Every entry in this file is a machine-learned estimate of what the listed functional would return, not a calculated or measured result. Some random noise has been added.

Property: pairing energy (isolated neutral defects minus neutral pair, positive if bound); system: the Cd-on-Ge substitution in the first coordination shell of a single Al interstitial in SiGe, ordered as zinc blende (the real alloy is random); ML-HSE06 value: about 2.34 eV.
With ML-r2SCAN, the segregation energy for interstitial Sc sitting between the Sc3Si5 film and the Si(001) surface (remark: an idealized interface) is -1.0 eV.
Going by ML-HSE06, the binding energy for substitutional Zn on the Ge site paired with Fe at a site normally held by Ge at nearest-neighbour distance in SiGe, ordered as zinc blende (the real alloy is random) (remark: all defects neutral) should be 0.3 eV.
With the ML-r2SCAN functional, the segregation energy (dopant energy at the best interface site minus that inside the semiconductor) for the W interstitial at the interface that SiGe(001) forms with GdSi (remark: an idealized interface) works out to -3.5 eV.
The ML-r2SCAN number for the relaxed work of separation of Ir(111) bonded to B-ended aluminium diboride-type VB2(0001) with 1.9 atoms/nm² of Cl in between (remark: not checked against measurements) is 1.17 J/m2.
ML-r2SCAN | the Pt_i defect sitting between the PtGe2 (CaCl2 type) film and the Si(110) surface (remark: an idealized interface) | interface segregation energy (referenced to the dopant inside the semiconductor, negative if the best interface site attracts it) | -1.89 eV
With ML-r2SCAN, the energy of segregation (dopant at the optimal interface site minus dopant in the semiconductor) for one Li atom in an interstitial position in the interfacial region of amorphous Zr0.9Y0.1O1.95/Si(001) (remark: an idealized interface; a learned potential made the glass) is -2.1 eV.
ML-r2SCAN relaxed separation energy per unit area for the interface between Nb(110) and niobium monoxide-type NbO(110) containing a sheet density of 3.0e14 Si atoms per cm² (remark: not checked against measurements): 3.2 J/m2.
Question: For an interstitial Ru atom and interstitial Al side by side in C (remark: all defects neutral), what is the pair binding energy in ML-HSE06? Answer: 3.94 eV.
For a system consisting of an interstitial Nb atom paired with Ta at a site normally held by Si at nearest-neighbour distance in SiGe, ordered as zinc blende (the real alloy is random), the ML-HSE06 defect binding energy (pair and separate parts all uncharged, positive means bound) is 1.76 eV.
Here the dopant segregation energy (positive if the dopant prefers the semiconductor interior to every interface site) for C substituting for Si at the junction of amorphous SnO2 and Si(001) (remark: an idealized interface; a learned potential made the glass) is given by ML-r2SCAN as -1.7 eV.
